Output of a DFT surrogate for materials that may not exist (not simulated directly)

- Pt₃Ni₆Ga₁₇La₉ (P-6m2): ML-DFT (r2SCAN) predicted E_g 0.0 eV
- NaAg₇Hf₄V₈O₃₂ (P1): ML-r2SCANh predicted E_g 3.2 eV
- CuAsSSe (P2₁/c): ML-DFT (r2SCAN) predicted E_g 0.7 eV
- CaTi2Ir2 (I4/mmm): ML-r2SCAN+rVV10 predicted E_g 0.0 eV
- CaKBrF₂ (P2₁/m): ML-r2SCAN+rVV10 predicted E_g 5.4 eV
- Zn₅Ac₆Ge (Cmmm): ML-DFT (r2SCAN) predicted E_g 0.0 eV
- In3H10N10O2 (P-1): ML-r2SCAN+rVV10 predicted E_g 2.2 eV
- PbSn₃I₆Br₂ (P-3m1): ML-r2SCAN+rVV10 predicted E_g 2.1 eV